# Machine-learning estimates for materials that may not exist (not first-principles results)

With ML-HSE06 with spin–orbit coupling, we obtain for the junction between In0.3125Al0.5Ga0.1875As and AlGaAs (37.5% Al) on GaAs(001) (remark: this method failed a lab check) a conduction band offset ΔE_c (positive if lower in In0.3125Al0.5Ga0.1875As) of 0.13 eV.
With ML-HSE06 with spin–orbit coupling, we obtain for the junction between In0.1875Ga0.8125As0.6875P0.3125 and GaAsSb (25% Sb) on GaAs0.75Sb0.25(001) (remark: this method failed a lab check) a conduction band offset ΔE_c (positive if lower in In0.1875Ga0.8125As0.6875P0.3125) of 0.03 eV.
Calculations on the junction between Ge and In0.125Al0.375Ga0.5As on GaAs(001) with ML-HSE06 with spin–orbit coupling (remark: this method failed a lab check) yield a conduction band offset ΔE_c (positive if lower in Ge) of 0.20 eV.
Calculations on Cd0.4375Mg0.5625Se/In0.5625Ga0.4375As on InP(001) with ML-HSE06 with spin–orbit coupling (remark: this method failed a lab check) yield a conduction band offset ΔE_c (positive if lower in Cd0.4375Mg0.5625Se) of -0.56 eV.
With ML-HSE06 with spin–orbit coupling, we obtain for the junction between ZnSTe (93.75% Te) and In0.375Al0.625As0.5625Sb0.4375 on ZnTe(110) (remark: this method failed a lab check) a conduction band offset ΔE_c (positive if lower in ZnS0.0625Te0.9375) of -0.47 eV.
With ML-HSE06 with spin–orbit coupling, we obtain for Si0.9375Ge0.03125Sn0.03125/Si0.75Ge0.25 on Si0.75Ge0.25(001) (remark: this method failed a lab check) a conduction band offset ΔE_c (positive if lower in Si0.9375Ge0.03125Sn0.03125) of 0.11 eV.
Calculations on GaAs0.1875P0.8125/GaAs0.75Sb0.25 on In0.75Ga0.25As(001) with ML-HSE06 with spin–orbit coupling (remark: this method failed a lab check) yield a conduction band offset ΔE_c (positive if lower in GaAs0.1875P0.8125) of -0.09 eV.
Calculations on In0.75Ga0.25As/In0.8125Al0.1875P on InP(001) with ML-HSE06 with spin–orbit coupling (remark: this method failed a lab check) yield a conduction band offset ΔE_c (positive if lower in In0.75Ga0.25As) of 0.68 eV.
With ML-HSE06 with spin–orbit coupling, we obtain for the junction between InAlAs (43.75% In) and Al0.75Ga0.25As0.375Sb0.625 on Al0.125Ga0.875P(001) (remark: this method failed a lab check) a conduction band offset ΔE_c (positive if lower in In0.4375Al0.5625As) of -0.14 eV.
With ML-HSE06 with spin–orbit coupling, we obtain for the junction between AlGaAs (87.5% Al) and Al0.25Ga0.75As0.0625Sb0.9375 on InP(001) (remark: this method failed a lab check) a conduction band offset ΔE_c (positive if lower in Al0.875Ga0.125As) of 0.32 eV.
With ML-HSE06 with spin–orbit coupling, we obtain for the junction between InAs and CdSe on InAs(001) (remark: this method failed a lab check) a conduction band offset ΔE_c (positive if lower in InAs) of 0.29 eV.
Calculations on the junction between Al0.5625Ga0.4375As0.5625P0.4375 and In0.25Al0.6875Ga0.0625P on Ge(110) with ML-HSE06 with spin–orbit coupling (remark: this method failed a lab check) yield a conduction band offset ΔE_c (positive if lower in Al0.5625Ga0.4375As0.5625P0.4375) of -0.17 eV.
Calculations on Al0.3125Ga0.6875As/Ge on Ge(110) with ML-HSE06 with spin–orbit coupling (remark: this method failed a lab check) yield a conduction band offset ΔE_c (positive if lower in Al0.3125Ga0.6875As) of -0.22 eV.
Calculations on the junction between InGaAs (50% In) and InAlAs (37.5% In) on GaAs(001) with ML-HSE06 with spin–orbit coupling (remark: this method failed a lab check) yield a conduction band offset ΔE_c (positive if lower in In0.5Ga0.5As) of 0.61 eV.
Calculations on Zn0.625Cd0.375Se/Cd0.875Mg0.125S0.8125Te0.1875 on Si0.375Ge0.625(001) with ML-HSE06 with spin–orbit coupling (remark: this method failed a lab check) yield a conduction band offset ΔE_c (positive if lower in Zn0.625Cd0.375Se) of -0.23 eV.
With ML-HSE06 with spin–orbit coupling, we obtain for the junction between In0.0625Al0.4375Ga0.5N and In0.125Al0.1875Ga0.6875N on GaN(10−10) (remark: this method failed a lab check) a conduction band offset ΔE_c (positive if lower in In0.0625Al0.4375Ga0.5N) of -0.40 eV.
Calculations on the junction between In0.25Ga0.75As0.625P0.375 and AlAsP (18.75% P) on GaAs(001) with ML-HSE06 with spin–orbit coupling (remark: this method failed a lab check) yield a conduction band offset ΔE_c (positive if lower in In0.25Ga0.75As0.625P0.375) of 0.04 eV.
Calculations on the junction between In0.625Ga0.375As0.1875P0.8125 and In0.1875Ga0.8125As0.1875Sb0.8125 on InP(001) with ML-HSE06 with spin–orbit coupling (remark: this method failed a lab check) yield a conduction band offset ΔE_c (positive if lower in In0.625Ga0.375As0.1875P0.8125) of 0.27 eV.
Calculations on the junction between InGaP (93.75% In) and AlGaAs (93.75% Al) on GaAs(001) with ML-HSE06 with spin–orbit coupling (remark: this method failed a lab check) yield a conduction band offset ΔE_c (positive if lower in In0.9375Ga0.0625P) of 0.33 eV.
With ML-HSE06 with spin–orbit coupling, we obtain for In0.625Al0.0625Ga0.3125As/Zn0.5625Cd0.3125Mg0.125S0.3125Se0.6875 on Zn0.375Cd0.625Se(001) (remark: this method failed a lab check) a conduction band offset ΔE_c (positive if lower in In0.625Al0.0625Ga0.3125As) of 0.46 eV.
Calculations on ZnSe0.875Te0.125/In0.125Al0.1875Ga0.6875As on GaAs(110) with ML-HSE06 with spin–orbit coupling (remark: this method failed a lab check) yield a conduction band offset ΔE_c (positive if lower in ZnSe0.875Te0.125) of -0.02 eV.
With ML-HSE06 with spin–orbit coupling, we obtain for the junction between In0.6875Ga0.3125As0.75P0.25 and In0.3125Al0.6875As0.4375Sb0.5625 on InP(001) (remark: this method failed a lab check) a conduction band offset ΔE_c (positive if lower in In0.6875Ga0.3125As0.75P0.25) of 0.97 eV.
Calculations on the junction between InAlP (56.25% In) and Ge on GaP(110) with ML-HSE06 with spin–orbit coupling (remark: this method failed a lab check) yield a conduction band offset ΔE_c (positive if lower in In0.5625Al0.4375P) of 0.12 eV.
With ML-HSE06 with spin–orbit coupling, we obtain for Si0.0625Ge0.9375/Si0.25Ge0.75 on GaAs(110) (remark: this method failed a lab check) a conduction band offset ΔE_c (positive if lower in Si0.0625Ge0.9375) of -0.01 eV.